Estimates, from a fitted model

Columns: ML-estimated formation enthalpy [eV per atom]; ML-estimated atomic volume [Å³/atom]; ML-estimated total thermal conductivity [W m⁻¹ K⁻¹]; ML-estimated Debye temperature θ_D [K]
Co<sub>2</sub>GeZr -0.60 13.7 17.7 394
CsF<sub>6</sub>P -3.0 16.9 1.27 175
BrO<sub>4</sub>PrW -2.7 16.9 1.90 267
Co<sub>2</sub>HfSi -0.68 13.0 20.3 406
Bi<sub>5</sub>Te<sub>12</sub>Y<sub>3</sub> -0.66 33 1.03 174
SiZn<sub>2</sub> -0.06 17.4 8.5 413
Al<sub>3</sub>Dy<sub>5</sub> -0.42 26 2.24 240
Rh<sub>8</sub>Ta [I4/mmm] -0.26 14.1 65 435
Li<sub>15</sub>Pb<sub>4</sub> [I-43d] -0.38 18.5 11.3 252
F<sub>6</sub>Li<sub>2</sub>Sn -3.0 11.1 4.48 413
Al<sub>2</sub>BaClLiO<sub>8</sub> -2.4 13.8 1.57 400
Rb<sub>2</sub>GeBr<sub>5.56</sub>Cl<sub>0.44</sub> -1.4 32 0.490 135
CuPt<sub>6</sub> -0.04 14.7 59 265
Al5V2Sn5 -0.14 19.7 11.9 327
Mn<sub>3</sub>O<sub>8</sub>Zn<sub>2</sub> [C2/m] -1.9 10.3 4.24 495
Cl<sub>6</sub>In<sub>2</sub>Sn -1.2 28 0.74 159
In<sub>3</sub>O<sub>28</sub> -0.18 15.2 1.88 243
Br<sub>2</sub>NiO<sub>6</sub> -0.25 14.0 2.98 288
F<sub>6</sub>SrV -3.5 12.7 1.40 356
NbAl1.76Cu0.24 -0.42 15.8 15.1 492
Br<sub>3</sub>CdNa -1.4 28 0.62 154
BrFeO -1.3 18.4 6.9 234
Br<sub>6</sub>Cd<sub>3</sub>Cl<sub>8</sub>Cs<sub>4</sub>K<sub>4</sub> -1.9 34 0.58 145
Ba<sub>2</sub>O<sub>4</sub>Se -2.5 18.6 1.44 263